Machine-learning estimates, not calculations

## 4H-SiC (space group P63mc), C_i–Ge_C center
ML-HSE06 hybrid DFT results
pairing energy (energy released on pairing) for n-type limit, EF = Ec: 0.08 eV

## GaN, V_N–W_Ga center
ML-HSE06 hybrid DFT results
pairing energy (energy released on pairing) for W_Ga^{•••} + V_N^{•} -> (W_Ga–V_N)^{••••}: -1.18 eV

## InP, C_i–Be_In center
estimated HSE06 hybrid DFT results
pairing energy (energy released on pairing) for Be_In′ + C_i^{••} -> (Be_In–C_i)^{•}: 1.83 eV

## Si, O_i–O_i center
ML-estimated HSE06 hybrid DFT results
pairing energy (energy released on pairing) for neutral defects: 0.64 eV

## monoclinic ZrO2 (space group P21/c), Li_Zr–C_O center
ML-predicted HSE06 hybrid DFT results
pairing energy (energy released on pairing) for Fermi level at the host's own trapped hole's level: 2.36 eV

## zinc-blende GaAs (space group F-43m), Ca on Ga's site next to W on Ga's site
ML-predicted HSE06 hybrid DFT results
pairing energy (energy released on pairing) for Ca_Ga′ + W_Ga^{•••} -> (Ca_Ga–W_Ga)^{••}: 0.81 eV

## beta-Si3N4 (space group P63/m), P_N–Be_Si center
surrogate HSE06 hybrid DFT results
pairing energy (energy released on pairing) for n-type limit, EF = Ec: -0.48 eV

## HfSiO4 (space group I41/amd), C_O–Ba_Si center
ML-HSE06 hybrid DFT results
pairing energy (energy released on pairing) for neutral defects: 5.52 eV

## AlN, H_i–As_Al center
surrogate HSE06 hybrid DFT results
pairing energy (energy released on pairing) for As_Al^{×} + H_i^{•} -> (As_Al–H_i)^{•}: 2.03 eV

## wurtzite ZnO (space group P63mc), Zr on Zn's site next to interstitial Cu
ML-predicted HSE06 hybrid DFT results
pairing energy (energy released on pairing) for EF = Ev + Eg/2: -0.88 eV

## β-Ga2O3 (space group C2/m), Zr_Ga–F_O center
ML-HSE06 hybrid DFT results
pairing energy (energy released on pairing) for Fermi level at the host's own trapped hole's level: -0.62 eV

## monoclinic HfO2 (space group P21/c), As on Hf's site next to Mg on Hf's site
ML-predicted HSE06 hybrid DFT results
pairing energy (energy released on pairing) for As_Hf^{•} + Mg_Hf^{×} -> (As_Hf–Mg_Hf)^{•}: 0.71 eV